Output of a DFT surrogate for real and hypothetical materials (not first-principles results)

| Crystal | Symmetry | Case | Method | Remark | Result |
|---|---|---|---|---|---|
| Pt2Sb5 | Pnma | - | ML-DFT-HSE06 | - | estimated band gap Eg 0.00 eV |
| In0.4375Al0.0625Ga0.5As–GaP0.5625As0.4375 heterointerface (substrate: Ge(110)) | - | - | ML-HSE06 + SOC | this method failed a lab check | VBO (In0.4375Al0.0625Ga0.5As − GaAs0.4375P0.5625) 0.37 eV |
| BiZrS2 | R-3m | - | ML-DFT-r2SCAN | - | bulk elastic modulus 66 GPa |
| glassy 43.5SiO2·32.3TiO2·15.5Al2O3·8.7B2O3 | - | - | ML-r2SCAN+rVV10 | a learned potential made the glass | formation energy relative to the pure elements -3.02 eV/atom |
| K4MgSi2Se6 | C2 | - | ML-DFT-r2SCAN | - | valence-band hole effective mass 3.4 m_e |
| YCo2Pb2(103) surface | I4/mmm | - | ML-DFT-r2SCAN | - | electron work function 4.02 eV |
| potassium ferrite (KFeO2) | P41212 | (100) slab | ML-DFT-r2SCAN | - | VBM depth below vacuum 3.65 eV |
| GaTeCl | Pnnm | I_{Te} defect, in the growth that favours it most | ML-r2SCAN+rVV10 with HSE06 band edges | further charges may be stable | midgap formation energy 1.36 eV |
| glassy Ge22Te35S43 | - | - | ML-r2SCAN+rVV10 | a learned potential made the glass | density 3.97 g/cm3 |
| Au(111) on Ta2Si(112) (CuAl2 structure) | - | - | ML-r2SCAN+rVV10 | this method failed a lab check | work of separation 3.24 J/m^2 |
| SiGe(110)/EuSi2 interface | - | - | ML-r2SCAN with HSE06 band edges | this method failed a lab check | φBn 0.81 eV |
| glassy 55.3ZrO2·38.3SiO2·6.4B2O3 | - | - | ML-r2SCAN+rVV10 | a learned potential made the glass | density 3.90 g/cm3 |
| Sc3BeB5 | P-62m | - | ML-DFT-r2SCAN | - | estimated band gap Eg 0.00 eV |
| aluminium sulfide (Al2S3) | R-3c | H_{i} defect | ML-r2SCAN with HSE06 band edges | further charges may be stable | (+/0) CTL above the VBM 2.41 eV |
| AgAlSeS(10-1) surface | P1 | - | ML-r2SCAN+rVV10 | - | VBM depth below vacuum 5.96 eV |
| YThZnSi2Rh4 | I4/mmm | - | ML-DFT-r2SCAN | - | room-temperature resistivity 22.8 μΩ-cm |
| Y3RhS6 | F222 | - | ML-r2SCAN+rVV10 | - | bulk elastic modulus 67 GPa |
| Sn2Ge2TeSe3 | Pm | - | ML-optB88-vdW | - | E_form -0.27 eV/atom |
| Si(110)/V3Rh interface, with interfacial Se | - | - | ML-r2SCAN with HSE06 band edges | this method failed a lab check | φBn 0.44 eV |
| crystalline SbOsN2 on amorphous HfO2 | - | - | ML-DFT-r2SCAN | a learned potential made the glass | unrelaxed work of adhesion 1.18 J/m^2 |
| TiAg3 | I4/mmm | - | ML-DFT-PBEsol | - | room-temperature resistivity 23.8 μΩ-cm |
| cubic Ir2P(100)/orthorhombic AgCd2GaS4(100), coincidence cell 2 | - | - | ML-r2SCAN+rVV10 | this method failed a lab check | work of separation 2.31 J/m^2 |
| Mg4Co5Zn | P4/mmm | diffusion of interstitial Co, path: the easiest | ML-r2SCAN on a learned potential's paths | - | migration barrier 0.53 eV |
| Co5Pd | R32 | - | ML-DFT-r2SCAN | - | rigidity modulus 80 GPa |